Estimated by a model fitted to DFT

We ran ML-r2SCAN+rVV10 on the HfRu (110)/arsenic (0001) interface and found that its work of separation W_sep is 2.16 J m⁻².
We ran ML-r2SCAN+rVV10 on the ytterbium disilicide (11-20)/niobium monoxide (100) interface and found that its work of separation W_sep is 2.91 J m⁻².
When the dimolybdenum boride (101)/SrGa4 (103) interface is calculated with ML-r2SCAN+rVV10, the work of separation W_sep is 3.01 J m⁻².
When the diyttrium carbide (10-14)/scandium digermanide (001) interface is calculated with ML-r2SCAN+rVV10, the work of separation W_sep is 2.01 J m⁻².
When Fd-3m PrMg2(110) on Pnma ZrPtGe(100) is calculated with ML-r2SCAN+rVV10, the work of separation W_sep is 2.93 J m⁻².
We ran ML-r2SCAN+rVV10 on the manganese telluride (10-12)/lead bromide (001) interface and found that its work of separation W_sep is 0.43 J m⁻².
We ran ML-r2SCAN+rVV10 on the silver (110)/NdCd (100) interface and found that its work of separation W_sep is 2.22 J m⁻².
When I41/amd TiO2(101) on P63/mmc MgMoN2(0001) is calculated with ML-r2SCAN+rVV10, the work of separation W_sep is 2.14 J m⁻².
When the Ti2AlN (0001)/tetragonal zirconia (001) interface is calculated with ML-r2SCAN+rVV10 (remark: this method failed a lab check: work of separation), the work of separation W_sep is 3.32 J m⁻².
We ran ML-r2SCAN+rVV10 on the PdCu3 (111)/Ta5N6 (0001) interface and found that its work of separation W_sep is 2.87 J m⁻².
When the Ge2As2Te5 (0001)/platinum disulfide (0001) interface is calculated with ML-r2SCAN+rVV10, the work of separation W_sep is 0.3 J m⁻².
When the iron(II,III) oxide (100)/bismuth oxyiodide (001) interface is calculated with ML-r2SCAN+rVV10 (remark: this method failed a lab check: work of separation), the work of separation W_sep is 0.51 J m⁻².
We ran ML-r2SCAN+rVV10 on the scandium monosilicide (010)/ZrRu (111) interface and found that its work of separation W_sep is 3.65 J m⁻².
We ran ML-r2SCAN+rVV10 on the iron platinum (001)/silver pertechnetate (112) interface (remark: this method failed a lab check: work of separation) and found that its work of separation W_sep is 2.28 J m⁻².
When the lanthanum rhodate (001)/rubidium sulfide (110) interface is calculated with ML-r2SCAN+rVV10, the work of separation W_sep is 1 J m⁻².
We ran ML-r2SCAN+rVV10 on the magnesium (0001)–C54-structured titanium disilicide (111) interface (remark: this method has passed no lab check, and failed one on pairs that react) and found that its work of separation W_sep is 1.45 J m⁻².
We ran ML-r2SCAN+rVV10 on the PrMg (110)/MnIr (110) interface and found that its work of separation W_sep is 3.12 J m⁻².
We ran ML-r2SCAN+rVV10 on the silicon diselenide (110)/indium phosphide (100) interface and found that its work of separation W_sep is 0.35 J m⁻².
We ran ML-r2SCAN+rVV10 on Ta(110) on InTaO4(010) (wolframite structure) (remark: this method failed a lab check: a work of adhesion's change between two substrates) and found that its work of separation W_sep is 3 J m⁻².
We ran ML-r2SCAN+rVV10 on the Ti3Ge (110)/cubic cadmium sulfide (110) interface (remark: this method failed a lab check: work of separation) and found that its work of separation W_sep is 1.84 J m⁻².
When the zirconium (0001)/dirhodium phosphide (111) interface is calculated with ML-r2SCAN+rVV10, the work of separation W_sep is 4.06 J m⁻².
When the ZrW2 (100)/copper tantalum sulfide (100) interface is calculated with ML-r2SCAN+rVV10 (remark: this method failed a lab check: work of separation), the work of separation W_sep is 2.63 J m⁻².
When the vanadium diboride (10-12)/Ti5Si4 (101) interface is calculated with ML-r2SCAN+rVV10, the work of separation W_sep is 4.06 J m⁻².
When P-3m1 SnS2(0001) on R3m RbIO3(11-20) is calculated with ML-r2SCAN+rVV10, the work of separation W_sep is 0.24 J m⁻².
We ran ML-r2SCAN+rVV10 on the Nb4AlC3 (0001)/molybdenum monocarbide (11-20) interface and found that its work of separation W_sep is 4.74 J m⁻².
We ran ML-r2SCAN+rVV10 on the V8N (110)/magnesium oxide (100) interface (remark: this method failed a lab check: work of separation) and found that its work of separation W_sep is 2.08 J m⁻².
When the zirconium ditelluride (0001)/AgCd2GaS4 (010) interface is calculated with ML-r2SCAN+rVV10 (remark: this method failed a lab check: work of separation), the work of separation W_sep is 0.36 J m⁻².
We ran ML-r2SCAN+rVV10 on La(001) on Ta-ended Ta2B(001) (CuAl2 structure) (remark: this method has passed no lab check, and failed one on pairs that react) and found that its work of separation W_sep is 2.46 J m⁻².
When Pm-3m LaSn3(100) on P63/mmc TiSe(10-10) is calculated with ML-r2SCAN+rVV10, the work of separation W_sep is 1.07 J m⁻².
When the PtCoO2 (0001)/SrAg5 (11-21) interface is calculated with ML-r2SCAN+rVV10, the work of separation W_sep is 3.57 J m⁻².
We ran ML-r2SCAN+rVV10 on the MnIr (101)/thorium (100) interface and found that its work of separation W_sep is 3.29 J m⁻².
We ran ML-r2SCAN+rVV10 on the cobalt aluminide (110)/Pt3Si (10-1) interface and found that its work of separation W_sep is 3.73 J m⁻².